ML estimates for real and hypothetical materials (not first-principles results).

When SrLaAg2PdF9 (space group No. 15) is calculated with ML-r2SCAN shifted to the HSE06 gap, the estimated offset of the absorption onset above the band gap is 0.059 eV.